Surrogate-model predictions

Compound & Functional & Separation work [J m-2] \\
\hline
tetragonal ZnGa2Te4(100)/tetragonal CdGeAs2(100) junction & surrogate r²SCAN+rVV10 & 1.24 \\